Machine-learning estimates, not calculations

Calculations on Pbam Y4C5(100) grown on P-3m1 CaO2H2(0001) with ML-r2SCAN+rVV10 (remark: this method failed a lab check: work of separation) yield a work of separation (WoS) of 0.97 J/m2. With ML-r2SCAN+rVV10, we obtain for Pm-3m NdCd(100) grown on Fm-3m SrO(100) (remark: this method failed a lab check: work of separation) a work of separation (WoS) of 1.75 J/m2. With ML-r2SCAN+rVV10, we obtain for I4/m Nb21S8(100) grown on Im-3m Li(100) a work of separation (WoS) of 1.81 J/m2. Calculations on Cmcm CaTi2O4(001) on P4/mmm FePd(001) with ML-r2SCAN+rVV10 yield a work of separation (WoS) of 2.6 J/m2. With ML-r2SCAN+rVV10, we obtain for P63/mcm Sc5Si3(0001) on Fm-3m Pd(110) a work of separation (WoS) of 5.1 J/m2. With ML-r2SCAN+rVV10, we obtain for Pm-3m CuAu3(100) grown on Pnma Sr3SiO(100) (remark: this method failed a lab check: work of separation) a work of separation (WoS) of 2.22 J/m2. Calculations on I4/mmm In(101) grown on P-3m1 Co2AlSi2(11-20) with ML-r2SCAN+rVV10 yield a work of separation (WoS) of 1.78 J/m2. Calculations on Ti-terminated 211 MAX-structured Ti2GaC(0001) covered by Ni(001) with ML-r2SCAN+rVV10 (remark: this method has passed no lab check, and failed one on pairs that react) yield an interfacial cleavage energy of 5.42 J/m2. With ML-r2SCAN+rVV10, we obtain for F-43m AlAs(111)A grown on Cmcm AgCuS(001) a work of separation (WoS) of 2.07 J/m2. With ML-r2SCAN+rVV10, we obtain for rutile-structured RuO2(110) covered by Ta(110) (remark: this method has passed no lab check, and failed one on pairs that react) an interfacial cleavage energy of 4.76 J/m2. Calculations on Fm-3m ThSe(100) grown on Fm-3m NiSi2(110) with ML-r2SCAN+rVV10 yield a work of separation (WoS) of 1.87 J/m2. Calculations on Pnma NiSi(011) grown on P4/nmm InBi(001) with ML-r2SCAN+rVV10 yield a work of separation (WoS) of 1.03 J/m2. With ML-r2SCAN+rVV10, we obtain for I41md TaAs(001) on P21/m TaSe3(001) a work of separation (WoS) of 2.47 J/m2. Calculations on FeB-structured TiB(101) covered by Al3Sc(111) with ML-r2SCAN+rVV10 (remark: this method has passed no lab check, and failed one on pairs that react) yield an interfacial cleavage energy of 3.29 J/m2. With ML-r2SCAN+rVV10, we obtain for R-3c Ti2O3(0001) grown on P6_3/mmc Zr(0001) a work of separation (WoS) of 2.21 J/m2. With ML-r2SCAN+rVV10, we obtain for Fm-3m GeTe(110) grown on Cmce Ba2PdF6(100) a work of separation (WoS) of 0.31 J/m2. With ML-r2SCAN+rVV10, we obtain for Fd-3m MgSc2S4(100) grown on R-3 ZnTiO3(10-14) a work of separation (WoS) of 1.34 J/m2. Calculations on Nb(110) on Nb2C(0001) (anti-CdI2 structure) with ML-r2SCAN+rVV10 (remark: this method has passed no lab check, and failed one on pairs that react) yield an interfacial cleavage energy of 5.07 J/m2. Calculations on Pm-3m RuAl(110) grown on Fd-3m PrMg2(100) with ML-r2SCAN+rVV10 yield a work of separation (WoS) of 3.03 J/m2. Calculations on R3m NiS(02-21) on Pmc21 AlInN2(100) [wurtzite (11-20)] with ML-r2SCAN+rVV10 (remark: this method failed a lab check: work of separation) yield a work of separation (WoS) of 1.28 J/m2. With ML-r2SCAN+rVV10, we obtain for P6_3/mmc Tc(0001) grown on Pa-3 MgTe2(110) (remark: this method failed a lab check: work of separation) a work of separation (WoS) of 2.07 J/m2. Calculations on P-6m2 ZrTe(10-10) grown on C2/c CaAl4O7(110) with ML-r2SCAN+rVV10 (remark: this method failed a lab check: work of separation) yield a work of separation (WoS) of 0.55 J/m2. With ML-r2SCAN+rVV10, we obtain for P4_12_12 SiO2(101) grown on P-6m2 GaSe(0001) a work of separation (WoS) of 0.71 J/m2. Calculations on P63/mcm Zr5Si3(10-10) on Pm-3m ZrRu(100) with ML-r2SCAN+rVV10 yield a work of separation (WoS) of 4.88 J/m2.